Estimated by a model fitted to DFT

Cu(001)/rutile-type ZnF$_2$(100) interface | surrogate r²SCAN+rVV10 (remark: this method has passed no lab check, and failed one on pairs that react) | separation work: 0.57 J/m^2
TiO(001) on top of Te(10$\bar{1}$0) | surrogate r²SCAN+rVV10 (remark: this method failed a lab check: work of separation) | ideal work of separation (W$_{sep}$): 2.02 J/m^2